Estimated by a model fitted to DFT

surrogate HSE06 hybrid DFT gives the complex formed by substitutional Se on the O site and substitutional Sn on the Zn site in wurtzite ZnO an association energy (positive = bound) for (Se_{O}-Sn_{Zn}) (q = +2) from Se_{O} (q = 0) + Sn_{Zn} (q = +2) of 0 eV.
ML-HSE06 hybrid DFT gives Sc on C's site next to interstitial O in 3C-SiC [F-43m] an association energy (positive = bound) for (Sc_{C}-O_{i}) (q = +3) from Sc_{C} (q = +2) + O_{i} (q = +1) of 1.46 eV.